Estimates, from a fitted model

Columns: ML-estimated work function [electron volts]; ML-estimated formation enthalpy [eV/atom]; ML-estimated bulk modulus K [GPa]; ML-estimated coefficient of thermal expansion [10⁻⁶ K⁻¹]
Nb0.25Ta0.75Mo6 = 4.5 -0.07 250 5.5
Zr0.8Sr0.2 = 3.1 0.02 56 9.0
Pm-3m La0.5Sr0.5B6 = 2.6 -0.47 170 5.3
ErAuAl = 3.5 -0.82 110 12.5
Tb0.3Y0.7 = 3.0 -0.07 40 9.8
CH6I3MoN = 4.6 -0.29 14 26.5
Cs3P = 1.6 -0.39 14 37.9
cubic As0.97P0.03 (Fd-3m) = 4.7 0.02 36 18.9
PtPO3 = 5.5 -1.63 42 13.1
Au0.02Pt0.98 = 5.8 0.03 290 9.0
chlorine(IV) oxide (ClO2) = 5.6 0.02 10 44.6
InBi1.09Sb0.91Te4 = 5.0 -0.26 36 18.6
ZrS0.7Se1.3 = 5.3 -1.60 37 13.5
Br0.94I0.06 = 5.4 -0.06 9 44.8
Cs2Se2 = 3.2 -1.15 14 30.2
ZnCs2SeS = 3.4 -1.28 20 25.7